Estimated by a model fitted to DFT

surrogate HSE06 predicts that Si replacing a Hf atom paired with interstitial Co in m-HfO2 has a pair binding energy at total charge +3 of 1.35 eV.
ML-estimated HSE06 gives Zr substituting for Ga beside substitutional Fe on the Ga sublattice in alpha-GaN a binding energy (positive if they attract) (Fermi level at mid-gap) of 0.09 eV.
estimated HSE06 gives Ga on Sb's site next to Ta on Ga's site in zinc-blende GaSb a binding energy of the complex formed via Ga_Sb(-1) + Ta_Ga(0) → Ga_Sb–Ta_Ga(-1) of 0.37 eV.
ML-estimated HSE06 predicts that the first-neighbour pair formed by Sn substituting for Ga and Ba at a site normally held by Ga in β-Ga2O3 has a pair binding energy at total charge +1 of 0.11 eV.